Formula	Symmetry	Case	Theory	Remark	Valence band maximum below the vacuum level [eV]
orthorhombic Co1 Sn1 Te1	Pbca	(120) surface plane, from the bulk band edges	ML-HSE	-	4.9
orthorhombic Al1 N6 Ta3	Cmcm	(111) surface plane, from the bulk band edges	ML-HSE	-	6.2
tetragonal barium tritelluride	P-42<sub>1</sub>m	(101) surface plane, from the bulk band edges	ML-HSE	-	5.0
monoclinic Ba4 In2 La1 O16 Ta3	C2/m	(20-1) surface plane, from the bulk band edges	ML-r²SCAN	-	5.2
cubic O4 Te1 Ti1	P2<sub>1</sub>3	(110) surface plane, from the bulk band edges	ML-r²SCAN	-	7.6
CdZnSbAs	P212121	(101) surface, from the bulk band edges	ML-r²SCAN+rVV10	-	4.5
tetragonal Ba2 F2 Ni1 O2	I4/mmm	(112) surface plane, from the bulk band edges	ML-r²SCAN	-	3.4
La7ScInAl7O24	P1	(11-1) surface, from the bulk band edges	ML-r²SCAN	-	6.6
tetragonal Au1 Na3 O2	P4<sub>2</sub>/mnm	(100) surface plane, from the bulk band edges	ML-r²SCAN	-	3.4
triclinic Be1 Ge2 P2	P1	(01-1) surface plane, from the bulk band edges	ML-HSE	-	5.2
triclinic bismuth tungstate	P-1	(010) surface plane, from the bulk band edges	ML-HSE	-	7.1
orthorhombic Eu2 N3 Sc1	Cmc2<sub>1</sub>	(010) surface plane, from the bulk band edges	ML-HSE	-	3.4
monoclinic Ca2 N3 Ta1	C2/c	(001) surface plane, from the bulk band edges	ML-HSE	-	5.0
triclinic Ag7 Co1 F12	P-1	(001) surface plane, from the bulk band edges	ML-r²SCAN+rVV10	-	6.5
orthorhombic lanthanum cuprate	Cmce	(021) surface plane, from the bulk band edges	ML-r²SCAN+U	-	4.1
orthorhombic Al1 In1 S2 Se1	Pmmn	(031) surface plane, from the bulk band edges	ML-r²SCAN+rVV10	-	6.6
hexagonal In1 Li6 N3	P6<sub>3</sub>/m	(11-20) surface plane, from the bulk band edges	ML-r²SCAN	-	3.3
orthorhombic Cs2 Sb2	Pbam	(111) surface plane, from the bulk band edges	ML-HSE	-	2.4
Ba3SrTa2O9	P-3m1	(02-21) surface, from the bulk band edges	ML-HSE	-	5.3
tetragonal Ca2 Ge2 O1 S6 Zn1	P-42<sub>1</sub>m	(201) surface plane, from the bulk band edges	ML-r²SCAN	-	6.6
orthorhombic B6 Ba2 Ge1 O12	Cmc2<sub>1</sub>	(021) surface plane, from the bulk band edges	ML-r²SCAN+U	-	6.3
cubic Cd2 Co1 O6 Ta1	Fm-3m	(311) surface plane, from the bulk band edges	ML-r²SCAN+U	-	6.8
CsIn(HPO4)2	P-1	(1-22) surface, from the bulk band edges	ML-r²SCAN+U	-	7.5
rhombohedral strontium stannate	R-3	(01-12) surface plane, from the bulk band edges	ML-HSE	-	6.2
trigonal Ca1 Cu1 F6 Sr1	P-31c	(0001) surface plane, from the bulk band edges	ML-r²SCAN	-	6.2
Li3Fe5Ag2Se5S5	I-42m	(101) surface, from the bulk band edges	ML-r²SCAN	-	5.8
rhombohedral Ge1 Rb1 Se1	R-3m	(0001) surface plane, from the bulk band edges	ML-HSE	-	2.3
CuTi2O2(AsO4)2	P21/c	(010) surface, from the bulk band edges	ML-HSE	-	8.6
monoclinic Ba4 Ga1 Nb1 O8	P2<sub>1</sub>/c	(10-1) surface plane, from the bulk band edges	ML-r²SCAN	-	4.0
Tm(SO3)Cl	Pnma	(001) surface, from the bulk band edges	ML-r²SCAN	4f levels left out	8.1
tetragonal ordered Sr<sub>0.2</sub>Ca<sub>0.8</sub>O	I4/m	(001) surface plane, from the bulk band edges	ML-r²SCAN	-	4.2
CsCaCl3	P21/c	(001) surface, from the bulk band edges	ML-r²SCAN+rVV10	-	7.1